Surrogate-model predictions

At the ML-estimated DFT-HSE06 level, a complex of As on the Si site and Be on the C site in 4H-silicon carbide (remark: shallow levels aren't counted) shows a (1+/0) charge transition level above the VBM of 0.51 eV.